# Estimates from a network trained on simulations for possibly hypothetical materials (not first-principles results)

formula, space group, case, functional, remark, result
GaNi₈Mo₆Rh₂, P6/mmm, -, ML-r2SCAN, -, estimated band-gap energy 0.00 eV
Hf₃Ga₃C₅, P6₃/mmc, "neutral Hf monovacancy, Hf-rich conditions", ML-r2SCAN, -, ΔEf 5.85 eV
GaNiVO₅, P-1, -, ML-r2SCAN, -, ΔHf -2.03 eV/atom
Ga₁₃Si₃W₂C₃N₁₇, P6₃/mmc, -, ML-r²SCAN+rVV10, -, average electron effective mass 0.57 mₑ
AlC₂O₄·2H₂O, C2/c, -, ML-r²SCAN+U+rVV10, -, G-modulus 20.0 GPa
α-Co₂Si(001) on top of rhombohedral Ba₃W₂O₉(01-12), -, -, ML-r²SCAN+rVV10, this method failed a lab check, work of separation per unit area 0.92 J/m²
Sr₂La₂ZnIn₈CuHg₈, I-4m2, -, ML-r2SCAN, -, estimated band-gap energy 0.00 eV
Nd₃GaSe₆ (110), Cmc2₁, -, ML-r²SCAN+rVV10, -, specific surface energy 0.64 J/m²